Output of a DFT surrogate for materials that may not exist

We ran ML-r2SCAN on Al$_{3}$GePd$_{4}$Sr$_{2}$ (space group P$\bar{4}$m2) and found that its spectral extent of optical hyperbolicity is 0.000 eV.

We ran ML-r2SCAN+rVV10 on Hf$_{6}$Nb$_{3}$S$_{3}$Te$_{20}$ (space group P1) and found that its spectral extent of optical hyperbolicity is 0.017 eV.

When Pt$_{2}$RhZn (space group I4/mmm) is calculated with ML-r2SCAN, the spectral extent of optical hyperbolicity is 0.000 eV.

We ran ML-r2SCAN on InIr$_{2}$Pd$_{4}$Zn$_{3}$ (space group P$\bar{4}$m2) and found that its spectral extent of optical hyperbolicity is 0.000 eV.

When AlFe$_{6}$W (space group P$\bar{3}$m1) is calculated with ML-r2SCAN, the spectral extent of optical hyperbolicity is 0.000 eV.

When Sr3Rh2Zn4 (space group R3m) is calculated with ML-r2SCAN, the spectral extent of optical hyperbolicity is 0.000 eV.

We ran ML-r2SCAN on Ca$_{2}$CuPd$_{2}$ (space group C2/c) and found that its spectral extent of optical hyperbolicity is 0.000 eV.

We ran ML-r2SCAN on Ga$_{9}$Hf$_{11}$OsTi$_{6}$Zn (space group Pmm2) and found that its spectral extent of optical hyperbolicity is 0.000 eV.